These calculated values have been blurred a little, so none is exact.

The approximate r2SCAN with hybrid band edges electron barrier for the amorphous Hf₀.₉Mg₀.₁O₁.₉/SiGe₃ interface (remark: a learned potential made the glass; this method failed its lab check) is 2.22 eV.
The predicted electron barrier for GaN(0001) contacted by RuB₂ (remark: this method failed its lab check), using approximate r2SCAN with HSE06 band edges, is about 1.65 eV.
The entry for 3C-SiC(100) contacted by CuAl₂ (remark: this method failed its lab check) records the approximate r2SCAN with HSE06 band edges electron barrier as 0.25 eV.
This section concerns the amorphous La₀.₉Ba₀.₁O₁.₄₅/4H-SiC interface (remark: a learned potential made the glass; this method failed a lab check: barrier for electrons), whose electron barrier in approximate r2SCAN with hybrid band edges is 0.0 eV.
Question: For single-layer WSi₂N₄/RuAl(110) (remark: this method failed a lab check: a barrier's change between two contacts, against spectra), what is the electron barrier in approximate r2SCAN+rVV10 with HSE06 band edges? Answer: about 1.6 eV.
For InP(100) contacted by TaAl₃ (remark: this method failed its lab check), approximate r2SCAN with HSE06 band edges gives the electron barrier as 0.25 eV.
Property: electron barrier; system: 6H-SiC(0001) contacted by ScSe (remark: this method failed its lab check); approximate r2SCAN with HSE06 band edges value: 1.03 eV.
For W(110) bonded to MgCO₃(101̄4) (calcite type), approximate r2SCAN+rVV10 with HSE06 band edges gives the electron barrier as 2.00 eV.
The approximate r2SCAN+rVV10 with HSE06 band edges prediction for the electron barrier of tetragonal TiAl(001)/cubic GaSb(100) (remark: this method failed a lab check: a barrier's change between two metals on one substrate) is about -0.37 eV.
What does approximate r2SCAN+rVV10 with HSE06 band edges give for the electron barrier of Cmcm ZrSi(111) on P-3m1 HfS2(0001) (remark: this method failed a lab check: a barrier's change between two metals on one substrate)? -0.03 eV.
The approximate r2SCAN+rVV10 with HSE06 band edges data give the electron barrier for Ga(010) bonded to MgF₂(110) (rutile type) as 2.88 eV.
For reference, the approximate r2SCAN+rVV10 with HSE06 band edges electron barrier for TiN(001) bonded to NaF(001) (rock salt type) is about 2.21 eV.
